cubic Ge(SeO3)2 (Pa-3, No. 205), F_O defect by ML-hybrid DFT (HSE06) (remark: further charges may be stable) → (0/-) charge transition level above the VBM 4.22 eV
wurtzstannite Ag2ZnSnS4, Va_Ag defect by ML-DD-RSH-CAM (remark: further charges may be stable) → (0/-) charge transition level above the VBM 0.10 eV
La4Ti3O12 (Cmc21), Tb on Ti's site by ML-r2SCAN with HSE06 band edges (remark: further charges may be stable; 4f levels left out) → (0/-) charge transition level above the VBM 0.86 eV
monoclinic BiPO4 (P21/m, No. 11), N_O defect by ML-hybrid DFT (HSE06) (remark: further charges may be stable) → (0/-) charge transition level above the VBM 1.68 eV
hexagonal AlSb (P63mc, No. 186), Si_Al defect by ML-hybrid DFT (HSE06) (remark: further charges may be stable) → (0/-) charge transition level above the VBM 1.37 eV
rhombohedral InAlSb2 (R3m, No. 160), Zn_In defect by ML-DD-RSH-CAM (remark: further charges may be stable) → (0/-) charge transition level above the VBM 0.00 eV
monoclinic Ag2ZnGeTeSe3 (Cm, No. 8), Va_Zn defect by ML-r2SCAN+rVV10 with HSE06 band edges (remark: further charges may be stable) → (0/-) charge transition level above the VBM 0.10 eV
orthorhombic KNa2PO4 (Pmn21, No. 31), Va_P defect by ML-hybrid DFT (HSE06) (remark: further charges may be stable) → (0/-) charge transition level above the VBM 3.25 eV
tetragonal Ta4Co5As5 (I-4, No. 82), Si_As defect by ML-hybrid DFT (HSE06) (remark: further charges may be stable) → (0/-) charge transition level above the VBM 1.01 eV
Ag10Se4S13 (Cm), N on S's site by ML-hybrid DFT (HSE06) (remark: further charges may be stable) → (0/-) charge transition level above the VBM 0.46 eV
hexagonal Ge3N4 (P63/m, No. 176), Sb_Ge defect by ML-hybrid DFT (HSE06) (remark: further charges may be stable) → (0/-) charge transition level above the VBM 3.02 eV
chalcopyrite CuBS2, B_S defect by ML-hybrid DFT (HSE06) (remark: further charges may be stable) → (0/-) charge transition level above the VBM 0.96 eV
cubic Y4Zr3N8 (P4132, No. 213), C_N defect by ML-hybrid DFT (HSE06) (remark: further charges may be stable) → (0/-) charge transition level above the VBM 0.74 eV
triclinic Rb3MgGeAs5 (P-1, No. 2), N_As defect by ML-r2SCAN+rVV10 with HSE06 band edges (remark: further charges may be stable) → (0/-) charge transition level above the VBM 1.41 eV
cubic MgS (F-43m, No. 216), Li_Mg defect by ML-r2SCAN with HSE06 band edges (remark: further charges may be stable) → (0/-) charge transition level above the VBM 1.43 eV
SrS3 (Aea2), C on S's site by ML-DD-RSH-CAM (remark: further charges may be stable) → (0/-) charge transition level above the VBM 2.08 eV